Calculated results with some random noise added

Q: What does approximate hybrid DFT (HSE06) give for the beryllium–silicon complex (Be_Ga–Si_Ga) in β-Ga2O3 in C2/m, #12?
A: The complex binding energy (energy released on pairing) for neutral defects is 3.32 eV.

Task: estimate the approximate DFT (r2SCAN) result for Mn migration by the vacancy mechanism in Ru in P63/mmc (hcp, on Ru's site, paired with a vacancy of Ru).
Answer: energy barrier for three-dimensional migration 2.1 eV

Task: estimate the approximate hybrid DFT (HSE06) result for the copper–gallium complex (Cu_Ga–Ga_As) in zinc-blende GaAs in F-43m, #216 (remark: Cu_Ga–Ga_As can rearrange into a lower defect).
Answer: complex binding energy (energy released on pairing) for Cu_Ga[-] + Ga_As[0] ⇌ (Cu_Ga–Ga_As)[-] 1.16 eV

Q: What does approximate DFT (r2SCAN) give for chlorine hopping between interstitial positions in rhombohedral LiTaO3 (-1 charge state) (remark: In r2SCAN another form that isn't compact lies up to 0.3 eV below the one that the barrier counts from)?
A: The energy barrier for three-dimensional migration is 1.34 eV.

Task: estimate the approximate hybrid DFT (HSE06) result for the silicon–silicon complex (Si_B–Si_B) in c-BN.
Answer: complex binding energy (energy released on pairing) for Si_B[0] + Si_B[+] ⇌ (Si_B–Si_B)[+] 1.29 eV

Q: What does approximate hybrid DFT (HSE06) give for the copper–fluorine complex (Cu_Zn–F_O) in zincite (ZnO)?
A: The complex binding energy (energy released on pairing) for neutral defects is 0.85 eV.

Q: What does approximate hybrid DFT (HSE06) give for the nitrogen–hydrogen complex (N_O–H_i) in HfO2 in Pca21, #29?
A: The complex binding energy (energy released on pairing) for neutral defects is 4.74 eV.

Task: estimate the approximate hybrid DFT (HSE06) result for the sulfur–tin complex (S_O–Sn_Si) in alpha-quartz SiO2.
Answer: complex binding energy (energy released on pairing) for neutral defects 1.1 eV

Task: estimate the approximate hybrid DFT (HSE06) result for In on Si's site next to interstitial O in diamond cubic Si in Fd-3m.
Answer: complex binding energy (energy released on pairing) for In_Si[0] + O_i[0] ⇌ (In_Si–O_i)[0] -0.25 eV

Task: estimate the approximate hybrid DFT (HSE06) result for manganese hopping between interstitial positions in hexagonal La2O3 (+3 charge state, unpaired electrons: 4) (remark: The lowest form's or the saddle's largest moves, in the smaller cell and then in HSE06, add up to over 0.8 Å, so HSE06's value is less sure).
Answer: E_mig within the (0 0 1) plane 1.16 eV

Task: estimate the approximate DFT (r2SCAN) result for beryllium hopping between interstitial positions in rock-salt MgO (+2 charge state).
Answer: energy barrier for three-dimensional migration 2.1 eV

Q: What does approximate hybrid DFT (HSE06) give for P on Ge's site next to S on Ge's site in diamond-cubic Ge in Fd-3m?
A: The complex binding energy (energy released on pairing) for P_Ge[+] + S_Ge[0] ⇌ (P_Ge–S_Ge)[+] is 1.25 eV.

Q: What does approximate hybrid DFT (HSE06) give for S on C's site next to interstitial H in C in Fd-3m?
A: The complex binding energy (energy released on pairing) for S_C[0] + H_i[0] ⇌ (S_C–H_i)[0] is 2.72 eV.

Task: estimate the approximate hybrid DFT (HSE06) result for the calcium–magnesium complex (Ca_Al–Mg_Al) in α-Al2O3.
Answer: complex binding energy (energy released on pairing) for Ca_Al[-] + Mg_Al[-] ⇌ (Ca_Al–Mg_Al)[2-] -0.86 eV

Q: What does approximate hybrid DFT (HSE06) give for antimony hopping between interstitial positions in bixbyite Y2O3 (+5 charge state) (remark: r2SCAN's barrier changed by -0.42 eV from the smaller supercell to the larger, so it may not be converged in the cell's size; In r2SCAN a form with the displaced host atom further from the guest, or the host further rearranged, lies up to 0.3 eV below the lowest compact form)?
A: The energy barrier for three-dimensional migration is 1.2 eV.

Task: estimate the approximate hybrid DFT (HSE06) result for the beryllium–germanium complex (Be_Al–Ge_Al) in 2H-AlN.
Answer: (0/2-) transition level above the valence band 4.91 eV

Q: What does approximate hybrid DFT (HSE06) give for an yttrium dopant on a zirconium site in ordered Hf0.5Zr0.5O2 in Pc, #7 (an ordered alloy) (remark: the host may rearrange around Y_Zr(+1))?
A: The (+/0) donor level above the valence band is -0.07 eV.

Q: What does approximate hybrid DFT (HSE06) give for the nitrogen–vacancy complex (N_C–v_C) in zinc-blende SiC?
A: The complex binding energy (energy released on pairing) for N_C[+] + v_C[0] + 2 e⁻ ⇌ (N_C–v_C)[-] is 0.63 eV.

Q: What does approximate hybrid DFT (HSE06) give for vanadium hopping between interstitial positions in ordered crystalline InGaZnO4 (+2 charge state, unpaired electrons: 3) (remark: In r2SCAN a form with the displaced host atom further from the guest, or the host further rearranged, lies up to 0.3 eV below the lowest compact form; At the lowest form or the saddle a carrier is only weakly bound, and spreads over much of the supercell)?
A: The migration barrier along [0 1 0] is 0.9 eV.

Q: What does approximate hybrid DFT (HSE06) give for vacancy-mediated lanthanum diffusion on the tin sublattice in rutile SnO2 (-5 charge state) (remark: The guest and the vacancy have formal charges of one sign, so they may repel, and be kept together only by the definition)?
A: The migration barrier along [0 0 1] is 3.76 eV.

Task: estimate the approximate hybrid DFT (HSE06) result for the magnesium–hydrogen complex (Mg_Ga–H_i) in 3C-GaP.
Answer: (0/2-) transition level above the valence band 1.92 eV

Task: estimate the approximate hybrid DFT (HSE06) result for potassium hopping between interstitial positions in orthorhombic Si2N2O (+1 charge state).
Answer: migration barrier along [0 0 1] 0.75 eV

Q: What does approximate hybrid DFT (HSE06) give for vacancy-mediated titanium diffusion on the gallium sublattice in wurtzite GaN (-2 charge state)?
A: The E_mig within the (0 0 1) plane is 2.48 eV.

Q: What does approximate hybrid DFT (HSE06) give for the hydrogen–hydrogen complex (H_i–H_i) in tetragonal SrTiO3 (remark: sensitive to the host's soft mode; the perfect host can distort, which the reference lacks; at or just beyond a band edge in HSE06)?
A: The (2+/0) transition level below the conduction band is -0.29 eV.

Task: estimate the approximate DFT (r2SCAN) result for arsenic hopping between interstitial positions in zircon-type HfSiO4 (-1 charge state).
Answer: migration barrier along [0 0 1] 0.66 eV

Q: What does approximate hybrid DFT (HSE06) give for the carbon–silicon complex (C_P–Si_In) in zinc-blende InP?
A: The complex binding energy (energy released on pairing) for Fermi level at the valence band maximum is 0.18 eV.

Task: estimate the approximate hybrid DFT (HSE06) result for Ba on Zr's site in monoclinic ZrO2 in P21/c (remark: the host may rearrange around Ba_Zr(+2); the host may rearrange around Ba_Zr(+1); a lower state of Ba_Zr(+1) may be missing; a lower state of Ba_Zr(+2) may be missing).
Answer: (2+/+) double donor level above the valence band 0.29 eV

Q: What does approximate hybrid DFT (HSE06) give for vacancy-mediated hafnium diffusion on the yttrium sublattice in rhombohedral YOF (-2 charge state)?
A: The E_mig within the (0 0 1) plane is 2.71 eV.

Q: What does approximate hybrid DFT (HSE06) give for the chlorine–vacancy complex (Cl_Te–v_Zn) in cubic ZnTe?
A: The complex binding energy (energy released on pairing) for Cl_Te[+] + v_Zn[2-] ⇌ (Cl_Te–v_Zn)[-] is 1.1 eV.

Q: What does approximate DFT (r2SCAN) give for nickel hopping between interstitial positions in garnet Y3Al5O12 (+2 charge state, unpaired electrons: 2)?
A: The energy barrier for three-dimensional migration is 0.72 eV.

Task: estimate the approximate hybrid DFT (HSE06) result for a vacancy of O next to interstitial H in ZrSiO4 in I41/amd.
Answer: complex binding energy (energy released on pairing) for v_O[2-] + H_i[-] ⇌ (v_O–H_i)[3-] 0.69 eV